Surrogate-model predictions

surrogate HSE06 run on monoclinic HfO2, 1NN complex of substitutional Zr on the Hf site with Cd on the Hf sublattice finished: stabilization energy of the pair in Cd_Hf(-1) + Zr_Hf(0) → Cd_Hf–Zr_Hf(-1) = 0.06 eV
ML-estimated HSE06 run on BN in F-43m, one C atom in place of a host N atom in the first coordination shell of Cd on the B sublattice finished: binding energy with pair and constituents neutral = 1.47 eV